Estimates for ideal, clean interfaces

{"formula": "TaNi3(010) [Pmmn] on top of ZrB12(111) [Fm-3m]", "xc": "ML-r²SCAN+rVV10", "ideal work of separation [J/m^2]": 5.49}
{"formula": "TiAl(110) [P4/mmm] on top of NdSF(001) [P4/nmm]", "xc": "ML-r²SCAN+rVV10", "remark": "this method failed a lab check: work of separation", "ideal work of separation [J/m^2]": 1.87}
{"formula": "NdPdBi(110) [F-43m] on top of BaSiF6(10-10) [R-3m]", "xc": "ML-r²SCAN+rVV10", "ideal work of separation [J/m^2]": 0.62}
{"formula": "SrSn(001) [Cmcm] on top of Mn2Au(110) [I4/mmm]", "xc": "ML-r²SCAN+rVV10", "ideal work of separation [J/m^2]": 1.42}
{"formula": "Li(110) on HfO2(101) (tetragonal zirconia structure)", "xc": "ML-r²SCAN+rVV10", "remark": "this method failed a lab check: a work of adhesion's change between two substrates", "ideal work of separation [J/m^2]": 1.36}
{"formula": "NbB2(0001) [P6/mmm] on top of NbB(010) [Cmcm]", "xc": "ML-r²SCAN+rVV10", "ideal work of separation [J/m^2]": 5.01}
{"formula": "Pa-3 RuTe2(110) on Fm-3m Na2Te(110)", "xc": "ML-r²SCAN+rVV10", "ideal work of separation [J/m^2]": 0.54}
{"formula": "Fd-3m C(100) on Pbca PdS2(001)", "xc": "ML-r²SCAN+rVV10", "ideal work of separation [J/m^2]": 2.04}
{"formula": "TaSb2(001) [C2/m] on top of MoN(11-20) [P6_3mc]", "xc": "ML-r²SCAN+rVV10", "ideal work of separation [J/m^2]": 3.97}
{"formula": "CrGeTe3(0001) [R-3] on top of WSe2(0001) [P6_3/mmc]", "xc": "ML-r²SCAN+rVV10", "ideal work of separation [J/m^2]": 0.3}
{"formula": "Nb(110) [Im-3m] on top of TmTl(110) [Pm-3m]", "xc": "ML-r²SCAN+rVV10", "ideal work of separation [J/m^2]": 2.83}
{"formula": "W(110) [Pm-3n] on top of Ti3O(10-11) [P-31c]", "xc": "ML-r²SCAN+rVV10", "ideal work of separation [J/m^2]": 4.82}